Surrogate-model predictions

compound	symmetry	case	functional	remark	result
C	Fd-3m	Pt on C's site next to Sb on C's site	ML-estimated hybrid DFT (HSE06)	-	binding energy (positive if they attract) (between neutral defects) 3.99 eV
rhombohedral YOF	-	interstitial vanadium diffusion, +2 charge state	surrogate DFT (r2SCAN)	-	migration barrier 2.12 eV
beta-Si3N4	P63/m	interstitial Mn next to interstitial Si	ML-estimated hybrid DFT (HSE06)	shallow levels aren't counted	transition level above valence band (+3/+2) 1.02 eV
ZnO	-	Ba_Zn–Li_i pair	ML-predicted hybrid DFT (HSE06)	-	binding energy (positive if they attract) (between neutral defects) 0.14 eV
diamond cubic Si	Fd-3m	Mg on Si's site next to interstitial Cl	estimated hybrid DFT (HSE06)	shallow levels aren't counted	transition level above valence band (+1/0) 0.35 eV
ZnTe	-	diffusion of zinc-site molybdenum via zinc vacancies, +2 charge state	ML-predicted hybrid DFT (HSE06)	-	migration barrier 1.77 eV
GeO2	P42/mnm	Lu migration by the vacancy mechanism, rutile, on Ge's site, paired with a vacancy of Ge, charge -5	ML-estimated hybrid DFT (HSE06)	-	migration barrier 2.67 eV
GaAs	-	F_i–Li_i pair	surrogate hybrid DFT (HSE06)	-	binding energy (positive if they attract) (Fermi level at the conduction band's bottom) 0.55 eV
AlN	-	Mn_Al–Sc_Al pair	ML-hybrid DFT (HSE06)	-	binding energy (positive if they attract) (Mn_Al(0) + Sc_Al(0) → Mn_Al–Sc_Al(0)) 0.12 eV
wurtzite BeO	P63mc, hexagonal	Mo_Be–Be_i pair	estimated hybrid DFT (HSE06)	shallow levels aren't counted	transition level above valence band (0/-1) 7.33 eV
hexagonal La2O3	P-3m1	Ba on La's site next to Ca on La's site	ML-estimated hybrid DFT (HSE06)	-	binding energy (positive if they attract) (Ba_La(-1) + Ca_La(-1) → Ba_La–Ca_La(-2)) 0 eV
CuAu-type InGaAs2	-	Na_In–Sn_In pair, ordered alloy	ML-estimated hybrid DFT (HSE06)	-	binding energy (positive if they attract) (Na_In(-2) + Sn_In(+1) → Na_In–Sn_In(-1)) 0.54 eV